# Estimates from a network trained on simulations for possibly hypothetical materials (not calculations)

We ran ML-r2SCAN meta-GGA on AuPrO2 [C2/c] (temperature: 300) and found that its lattice contribution to the thermal conductivity at room temperature (directional average, single isotope per element, r2SCAN + BTE) is 5.5 W m⁻¹ K⁻¹. We ran ML-r2SCAN meta-GGA on Hf2ZnN2S2 [R-3m] (at 300 kelvin) and found that its lattice thermal conductivity without isotope scattering is 7.9 W m⁻¹ K⁻¹. When Mn2GeS4 [P-1] (at 300 kelvin) is calculated with ML-r2SCAN meta-GGA, the lattice thermal conductivity without isotope scattering is 2.45 W m⁻¹ K⁻¹. We ran ML-r2SCAN meta-GGA on Ca2Cu3O4F2 [I4/mmm] (at 300 K) and found that its lattice thermal conductivity without isotope scattering is 4.7 W m⁻¹ K⁻¹. When ThVN3 [R3c] (temperature: 300) is calculated with ML-r2SCAN meta-GGA, the lattice contribution to the thermal conductivity at room temperature (directional average, single isotope per element, r2SCAN + BTE) is 5.1 W m⁻¹ K⁻¹. We ran ML-r2SCAN meta-GGA on Bi3Ag4InS8 [P-1] (at 300 kelvin) and found that its lattice thermal conductivity without isotope scattering is 0.58 W m⁻¹ K⁻¹. When HfEuO3Cl [C2/m] (at 300 kelvin) is calculated with ML-r2SCAN meta-GGA, the lattice thermal conductivity without isotope scattering is 4.1 W m⁻¹ K⁻¹. When Sr2AsBr [R-3m] is calculated with ML-r2SCAN meta-GGA, the lattice contribution to the thermal conductivity at room temperature (directional average, single isotope per element, r2SCAN + BTE) is 1.80 W m⁻¹ K⁻¹. We ran ML-r2SCAN+U on PtFeSbO6 [P-31c] (at 300 kelvin) and found that its lattice thermal conductivity without isotope scattering is 14.2 W m⁻¹ K⁻¹. We ran ML-r2SCAN meta-GGA on AuZnAlSiTe4 [I-4] (temperature: 300) and found that its lattice contribution to the thermal conductivity at room temperature (directional average, single isotope per element, r2SCAN + BTE) is 0.63 W m⁻¹ K⁻¹. When ScGaAs2 [Pmc21] is calculated with ML-r2SCAN+rVV10, the lattice contribution to the thermal conductivity at room temperature (directional average, single isotope per element, r2SCAN + BTE) is 7.8 W m⁻¹ K⁻¹. When Mg2PoS [I-42d] (temperature: 300) is calculated with ML-r2SCAN meta-GGA, the lattice contribution to the thermal conductivity at room temperature (directional average, single isotope per element, r2SCAN + BTE) is 5.5 W m⁻¹ K⁻¹. When Ba2Na2Te2O9 [P2_1] (temperature: 300) is calculated with ML-r2SCAN+rVV10, the lattice contribution to the thermal conductivity at room temperature (directional average, single isotope per element, r2SCAN + BTE) is 1.13 W m⁻¹ K⁻¹. When TlAuNpS3 [Cmcm] (at 300 K) is calculated with ML-r2SCAN+rVV10, the lattice thermal conductivity without isotope scattering is 1.15 W m⁻¹ K⁻¹. When Pt2TlS3 [R-3m] (at 300 kelvin) is calculated with ML-r2SCAN meta-GGA, the lattice thermal conductivity without isotope scattering is 2.95 W m⁻¹ K⁻¹. We ran ML-r2SCAN meta-GGA on Nb2TbSbO9 [P1] (at 300 kelvin) and found that its lattice thermal conductivity without isotope scattering is 3.3 W m⁻¹ K⁻¹.